Machine-learning estimates, not calculations

ML-predicted HSE06 predicts that a vacant silicon site paired with a vacant silicon site in HfSiO₄ [I4₁/amd] has a binding energy (positive if they attract) (v_Si(0) + v_Si(+2) → v_Si–v_Si(+2)) of 1.32 eV.

ML-HSE06 predicts that substitutional rhenium on the gallium site paired with interstitial lithium in ZnGaInO₄ [P2/m] (ordered mixed crystal) (remark: shallow levels aren't counted) has a transition level above valence band (+2/+1) of 2.44 eV.

estimated HSE06 gives substitutional selenium on the arsenic site paired with interstitial iron in ZB GaAs (remark: shallow levels aren't counted) a transition level above valence band (+2/+1) of 0.35 eV.

ML-HSE06 gives substitutional palladium on the carbon site paired with substitutional scandium on the carbon site in 3C-SiC a binding energy (positive if they attract) (Pd_C(+1) + Sc_C(+1) → Pd_C–Sc_C(+2)) of 1.04 eV.

ML-predicted HSE06 predicts that substitutional tungsten on the hafnium site paired with interstitial hafnium in monoclinic HfO₂ (remark: shallow levels aren't counted) has a transition level above valence band (+5/+4) of 2.32 eV.

ML-predicted HSE06 predicts that Zn on Al's site next to interstitial O in alpha-Al2O3 [R-3c] has a binding energy (positive if they attract) (Zn_Al(+1) + O_i(+1) → Zn_Al–O_i(+2)) of 0.37 eV.

ML-HSE06 predicts that Al on In's site next to Fe on In's site in bixbyite In2O3 [Ia-3] (remark: shallow levels aren't counted) has a transition level above valence band (+2/+1) of 0.27 eV.

ML-r²SCAN gives sulfur diffusing interstitially in zinc blende GaP (q = +2) a migration barrier of 1.51 eV.

ML-predicted HSE06 gives Si on Mo's site next to interstitial Mn in 2H-MoS2 [P63/mmc] (remark: shallow levels aren't counted) a transition level below conduction band (+1/0) of 1.34 eV.

ML-r²SCAN gives palladium diffusing interstitially in hexagonal La₂O₃ (q = 0) a migration barrier of 0.62 eV.

surrogate HSE06 predicts that fluorine diffusing interstitially in zinc blende CdTe (q = +1) has a migration barrier of 1.13 eV.

surrogate HSE06 predicts that interstitial H next to interstitial Na in C [Fd-3m] has a binding energy (positive if they attract) (H_i(+1) + Na_i(+1) → H_i–Na_i(+2)) of -0.66 eV.

surrogate HSE06 predicts that Ni on Zn's site next to interstitial Fe in wurtzite ZnO [P63mc] has a binding energy (positive if they attract) (Fermi level at the conduction band's bottom) of 0.32 eV.

surrogate HSE06 gives substitutional niobium on the silicon site paired with a vacant nitrogen site in beta-Si₃N₄ [P6₃/m] a binding energy (positive if they attract) (Nb_Si(-1) + v_N(-2) → Nb_Si–v_N(-3)) of 2.61 eV.

surrogate r²SCAN gives Be migration by the interstitial mechanism in SnO [P4/nmm] (tetragonal, charge +2) a migration barrier of 0.78 eV.

surrogate HSE06 gives Ga on Zn's site next to Li on Zn's site in zinc-blende ZnSe [F-43m] a binding energy (positive if they attract) (Ga_Zn(+1) + Li_Zn(-1) → Ga_Zn–Li_Zn(0)) of 0.44 eV.